Neural-network predictions for materials that may not exist (not simulated directly)

Calculations on La(111) on TiC(001) (rock salt structure) with ML-r²SCAN+rVV10 (remark: this method failed a lab check) yield an ideal work of separation of 2.4 J/m².
With ML-r²SCAN+rVV10, we obtain for the Ni2B (112)/TiN (001) interface (remark: this method failed a lab check) an ideal work of separation of 2.6 J/m².
With ML-r²SCAN+rVV10, we obtain for the AlF3 (01−12)/K (110) interface (remark: this method failed a lab check) an ideal work of separation of 0.7 J/m².
With ML-r²SCAN+rVV10, we obtain for Co(0001) on Ti5Si3(10−10) (Mn5Si3 structure) (remark: this method failed a lab check) an ideal work of separation of 4.2 J/m².
With ML-r²SCAN+rVV10, we obtain for the TiSi-terminated Ti5Si3 (0001)/Cu3Au (111) interface (remark: this method failed a lab check) an ideal work of separation of 3.0 J/m².
Calculations on Sn(100) on KBr(110) (rock salt structure) with ML-r²SCAN+rVV10 (remark: this method failed a lab check) yield an ideal work of separation of 0.3 J/m².
With ML-r²SCAN+rVV10, we obtain for the V2C (111)/Ni (001) interface (remark: this method failed a lab check) an ideal work of separation of 4.3 J/m².
With ML-r²SCAN+rVV10, we obtain for the quartz-structured SiO2 (0001)/Pb (001) interface (remark: this method failed a lab check) an ideal work of separation of 0.2 J/m².